At the ML-DFT (r2SCAN) level, K₅As₂O₆(O₂)₃ (P1) shows a B0 of 24 GPa.